crystal & symmetry & case & theory & κ_L along c [W m-1 K-1] \\
\hline
monoclinic Ag5 S6 Sr2 Y1 & C2/m & 300 K & ML-r2SCAN+rVV10 & 0.61 \\
monoclinic Ge3 Lu4 O12 & C2/m & 300 K & ML-DFT-r2SCAN & 5.1 \\
Na4Li2Zr2SnF18 & R3m & at 300 K & ML-DFT-r2SCAN & 1.11 \\
tetragonal Cu1 Gd1 O1 Se1 & P4/nmm & 300 K & ML-DFT-r2SCAN & 0.99 \\
rhombohedral Rb3 S3 Sb1 Se1 & R3c & 300 K & ML-r2SCAN+rVV10 & 0.38 \\
orthorhombic Lu2 O4 Sr1 & Pnma & 300 K & ML-DFT-r2SCAN & 4.5 \\
orthorhombic As1 Ge1 S1 & Pnna & 300 K & ML-r2SCAN+rVV10 & 1.28 \\
rhombohedral F6 Mg1 Si1 & R-3 & 300 K & ML-DFT-r2SCAN & 10.3 \\
rhombohedral Ba4 Te6 Zr1 & R-3c & 300 K & ML-r2SCAN+rVV10 & 1.19 \\
orthorhombic O7 Se1 W2 & Pmn2_1 & 300 K & ML-r2SCAN+rVV10 & 2.38 \\
trigonal O8 Se2 Tl1 V1 & P-3 & 300 K & ML-r2SCAN+U & 0.58 \\
tetragonal F2 Ni1 O2 Sr2 & I4/mmm & 300 K & ML-DFT-r2SCAN & 3.24 \\
tetragonal Ag1 In3 P2 Te2 & P-4m2 & 300 K & ML-r2SCAN+rVV10 & 0.90 \\
Cd2Sn2SbP3 & C2 & at 300 K & ML-DFT-r2SCAN & 9.0 \\
Nd2Cu(SeO4)2(RuO3)2 & P-1 & at 300 K & ML-DFT-r2SCAN & 1.70 \\
PbCu2SiS4 & P3221 & at 300 K & ML-DFT-r2SCAN & 0.91 \\